These calculated values have been blurred a little, so none is exact

approximate hybrid DFT (HSE06) predicts that a Ti-for-Hf substitution (TiHf) in ferroelectric orthorhombic HfO₂ has an E(1−/2−) - E_VBM of 5.51 eV.